Sr$_{23}$CaHf$_4$O$_{32}$ [#65] by ML-DFT-r2SCAN => ε$_∞$ 3.4
MgCd$_3$O$_4$ (310) [#215] by ML-DFT-r2SCAN => E$_{vac}$ − E$_{VBM}$ 5.5 eV
Ba$_5$Sc$_5$Al$_2$Au$_3$S$_{15}$ [#25] by ML-DFT-HSE06 => ε$_∞$ 6.5
W$_6$PoSe$_5$S$_6$ [#65] by ML-DFT-r2SCAN => estimated bandgap energy 0.6 eV
sinnerite (Cu$_6$As$_4$S$_9$), Se$_\text{As}$ defect by ML-r2SCAN with HSE06 band edges (remark: further charges may be stable) => (0/-1) defect level above the top of the valence band 0.3 eV
Ga$_6$Cu$_2$Rh$_3$AuS$_{15}$ [#2] by ML-DFT-HSE06 => ε$_∞$ 8
BaSr$_2$Al$_3$Co$_6$N$_3$ [#123] by ML-DFT-r2SCAN => modulus of rigidity (G) 50 GPa
Ba$_3$Na$_3$LiAg$_2$Br$_{12}$ [#115] by ML-r2SCAN+rVV10 => hole effective mass m$_p$* 2.3 m_0
LiScSe$_2$ [#113], at 300 K by ML-r2SCAN+rVV10 => lattice contribution to thermal conductivity in the isotopically pure limit 4 W/m·K
NbAu$_2$ on top of ZnO(0001) by ML-DFT-r2SCAN => interfacial energy -0.1 J m⁻²
Na$_3$Np$_2$CaSe$_6$ [#12] by ML-DFT-HSE06 => estimated bandgap energy 1.4 eV
niobium-nitrogen-hydrogen glass (37 at.% Nb, 30 at.% N and 33 at.% H, density 2.564 g/cm³) by ML-DFT-r2SCAN (remark: a learned potential made the glass) => ε(0) 16
BaTiO$_3$ [#15], Ga$_\text{Ti}$ defect, in the growth that favours it most by ML-r2SCAN with HSE06 band edges (remark: further charges may be stable) => defect formation energy at mid-gap 0.3 eV
TiPt3 [Pm-3m], Ti and Pt on each other's sites, charge: 0 by ML-DFT-r2SCAN => site-exchange energy for two neighboring atoms 2.2 eV
FrIF2 [R-3m] by ML-DFT-r2SCAN => m$_e$* 0.8 m_0
HDyP$_4$O$_{12}$ (110) [#15], from the bulk band edges by ML-DFT-r2SCAN (remark: 4f levels left out) => E$_{vac}$ − E$_{VBM}$ 8.8 eV
crystalline PtTa/a-ZrO$_2$ stack, with 7 interfacial O atoms per nm² by ML-DFT-r2SCAN (remark: a learned potential made the glass; this method failed a lab check) => WF_eff 4.6 eV
P4/mmm TaRu(101) on Fd-3m La2Zr2O7(110) by ML-r2SCAN+rVV10 with HSE06 band edges (remark: this method failed a lab check) => φ$_{Bn}$ 1.5 eV
NaCaSb [Pnma], (102) surface, from the bulk band edges by ML-DFT-HSE06 => E$_{vac}$ − E$_{VBM}$ 3.6 eV
Ba$_9$V$_{10}$In$_4$Mo$_{10}$W$_4$ [#12] by ML-DFT-r2SCAN => estimated bandgap energy 0.0 eV
bilayer of CdGa$_4$N$_2$H$_4$Cl$_2$ by ML-r2SCAN+rVV10 (remark: this method failed a lab check) => interfacial work of separation 0.30 J m⁻²
NbNi$_3$ on top of GaP(001) by ML-DFT-r2SCAN => interfacial energy 0.7 J m⁻²
Zr2AlSi [Pmmn] by ML-DFT-r2SCAN => bulk elastic modulus 126 GPa
NiCr$_2$O$_7$ [#15] by ML-r2SCAN+U => m$_e$* 5 m_0
Mo3Zn3C [Fd-3m], Zn migration by the vacancy mechanism, path: the easiest by ML-r2SCAN on a learned potential's paths => diffusion barrier 0.7 eV
Rb$_4$Co$_2$Mo$_2$N$_7$ [#2] by ML-DFT-HSE06 => estimated bandgap energy 1.5 eV
Cs$_2$Ge$_2$Se$_5$ [#87], at 300 K by ML-r2SCAN+rVV10 => lattice contribution to thermal conductivity in the isotopically pure limit 0.4 W/m·K
Cd$_2$Ge$_2$AsP$_3$ [#5], H$_\text{i}$ defect by an ML model of the study of a defect (r2SCAN, against HSE06's band edges) (remark: further charges may be stable) => defect formation energy at mid-gap under the most favorable growth conditions 1.3 eV
GaN(11−20) (wurtzite type) covered by Tl(0001) by ML-r2SCAN+rVV10 (remark: this method failed a lab check) => ideal work of separation (W$_{sep}$) 0.8 J m⁻²
monolayer MoSSe (Se side down) on Ta2Se by ML-r2SCAN+rVV10 => unrelaxed work of adhesion 0.3 J m⁻²
Hg$_{0.25}$Cd$_{0.75}$S$_{0.0625}$Te$_{0.9375}$/Mg$_{0.0625}$Cd$_{0.9375}$Te heterojunction on a (110) GaSb substrate by ML-HSE06 + spin-orbit coupling (remark: this method failed a lab check) => E$_c$(Cd$_{0.9375}$Mg$_{0.0625}$Te) - E$_c$(Hg$_{0.25}$Cd$_{0.75}$S$_{0.0625}$Te$_{0.9375}$) 0.4 eV
gallium-arsenic-tellurium-selenium glass (14 at.% Ga, 10 at.% As, 61 at.% Te and 15 at.% Se) by an ML model of a learned potential => mass density ρ$_m$ 5.3 g cm⁻³